formula  space group  functional  ΔHf [eV/atom]
rhombohedral Cs2CaPd3F12  R-3m  ML-r2SCAN+D4  -2.31
orthorhombic Ba2Ca7Cu2Ag9  Cmcm  ML-r2SCAN  -0.22
triclinic K5NaMn2HgCl12  P-1  ML-r2SCAN+U  -1.83
monoclinic ordered RhSb0.75As0.25  Pm  ML-r2SCAN  -0.51